compound  space group  system  method  remark  result
ZnAl2GeN4  #121  nickel replacing germanium (Ni(Ge))  an ML model of the study of a defect (r2SCAN, against HSE06's band edges)  further charges may be stable  defect formation energy at mid-gap under the most favorable growth conditions 4.29 eV
In2B8As7P3  #42  arsenic vacancy (V(As)), in the growth limit that most favours this defect  ML-r2SCAN+rVV10 with HSE06 band edges  further charges may be stable  formation energy with the Fermi level at midgap 3.06 eV
ScInTe3  #36  cobalt replacing scandium (Co(Sc)), in the growth limit that most favours this defect  ML-r2SCAN+rVV10 with HSE06 band edges  further charges may be stable  formation energy with the Fermi level at midgap 0.89 eV
Ba2Ag2Te3  #166  barium self-interstitial (Ba(i)), in the growth limit that most favours this defect  ML-r2SCAN with HSE06 band edges  further charges may be stable  formation energy with the Fermi level at midgap 3.54 eV
BiSbTe3  #160  lithium interstitial (Li(i))  an ML model of the study of a defect (r2SCAN+rVV10, against HSE06's band edges)  further charges may be stable  defect formation energy at mid-gap under the most favorable growth conditions 0.53 eV
Ba2SiSe4  #11  hydrogen interstitial (H(i)), in the growth limit that most favours this defect  ML-r2SCAN+rVV10 with HSE06 band edges  further charges may be stable  formation energy with the Fermi level at midgap 1.78 eV
KNaTe  #62  fluorine replacing tellurium (F(Te)), in the growth limit that most favours this defect  ML-r2SCAN+rVV10 with HSE06 band edges  further charges may be stable  formation energy with the Fermi level at midgap 0.73 eV
C5H12N8O8  I-4  H on N's site, in the growth that favours it most  ML-r2SCAN with HSE06 band edges  further charges may be stable  formation energy with the Fermi level at midgap 0.44 eV
Ga3O3(PO4)  #160  nitrogen replacing oxygen (N(O)), in the growth limit that most favours this defect  ML-r2SCAN with HSE06 band edges  further charges may be stable  formation energy with the Fermi level at midgap 2.08 eV
Ba2CaTeSe6  P-3m1  Ba on Ca's site, in the growth that favours it most  ML-r2SCAN with HSE06 band edges  further charges may be stable  formation energy with the Fermi level at midgap 0.84 eV
SbBi3S6  #11  hydrogen interstitial (H(i)), in the growth limit that most favours this defect  ML-r2SCAN+rVV10 with HSE06 band edges  further charges may be stable  formation energy with the Fermi level at midgap 0.57 eV
tungsten disulfide (WS2)  #194  chromium replacing tungsten (Cr(W)), in the growth limit that most favours this defect  ML-r2SCAN+rVV10 with HSE06 band edges  further charges may be stable  formation energy with the Fermi level at midgap 0.89 eV
NaAgTiSe3  Cm  Se on Na's site, in the growth that favours it most  ML-r2SCAN+rVV10 with HSE06 band edges  further charges may be stable  formation energy with the Fermi level at midgap 0.97 eV
Sr2CaO3  #164  zinc interstitial (Zn(i))  an ML model of the study of a defect (r2SCAN, against HSE06's band edges)  further charges may be stable  defect formation energy at mid-gap under the most favorable growth conditions 2.11 eV
ordered BeTe0.5Se0.5  #160  tellurium self-interstitial (Te(i)), in the growth limit that most favours this defect  ML-r2SCAN+rVV10 with HSE06 band edges  further charges may be stable  formation energy with the Fermi level at midgap 4.53 eV
olivine-type Mg2GeS4  -  germanium on the sulfur site (Ge(S)), in the growth limit that most favours this defect  ML-r2SCAN with HSE06 band edges  further charges may be stable  formation energy with the Fermi level at midgap 2.95 eV
Cd2ZnO2Se  #36  chlorine replacing oxygen (Cl(O)), in the growth limit that most favours this defect  ML-r2SCAN+rVV10 with HSE06 band edges  further charges may be stable  formation energy with the Fermi level at midgap -0.44 eV
MgBeS2  I-42d  Ni on Mg's site, in the growth that favours it most  ML-r2SCAN with HSE06 band edges  further charges may be stable  formation energy with the Fermi level at midgap 0.37 eV
Cs2Ca6Si4O15  P2/c  Li on Ca's site, in the growth that favours it most  ML-r2SCAN with HSE06 band edges  further charges may be stable  formation energy with the Fermi level at midgap -0.55 eV
CuGaGeSiP4  I-4  P on Ga's site, in the growth that favours it most  ML-r2SCAN with HSE06 band edges  further charges may be stable  formation energy with the Fermi level at midgap 1.73 eV
lithium metavanadate (LiVO3)  #161  vanadium self-interstitial, in the growth limit that most favours this defect  ML-r2SCAN with HSE06 band edges  further charges may be stable  formation energy with the Fermi level at midgap -0.93 eV
antimony(III) telluride (Sb2Te3)  #166  tin replacing antimony (Sn(Sb)), in the growth limit that most favours this defect  ML-r2SCAN+rVV10 with HSE06 band edges  further charges may be stable  formation energy with the Fermi level at midgap -0.23 eV
ordered ZnSe0.75S0.25  #160  fluorine replacing sulfur (F(S)), in the growth limit that most favours this defect  ML-r2SCAN with HSE06 band edges  further charges may be stable  formation energy with the Fermi level at midgap 1.02 eV
Be2C  Fm-3m  Li on Be's site, in the growth that favours it most  ML-r2SCAN with HSE06 band edges  further charges may be stable  formation energy with the Fermi level at midgap 0.37 eV